# ML estimates for real and hypothetical materials

Crystal & Space group & Theory & Static relative permittivity \\
\hline
Pb7Sb2F20 & Imm2 & ML-r2SCAN and r2SCAN+rVV10 & 29.5 \\